monoclinic Ho3PrS6 [#11] | ML-r²SCAN | total (electronic + ionic) dielectric constant: 15.3